Compound & Theory & Remark & Conduction band offset (MgSe$_{0.75}$Te$_{0.25}$ relative to In$_{0.75}$Al$_{0.25}$As) [eV] \\
\hline
In$_{0.75}$Al$_{0.25}$As–MgSe$_{0.75}$Te$_{0.25}$ heterointerface, coherently strained to (001)-oriented In$_{0.9375}$Al$_{0.0625}$As & ML-HSE06+SOC & this method failed a lab check & 1.0 \\